crystal  method  remark  hole barrier from the first layer into the second [eV]
AlPSb (Sb content 6.25%)/InGaP (In content 31.25%), pseudomorphic on Ge(001)  ML-HSE06 + SOC  this method failed a lab check  -0.23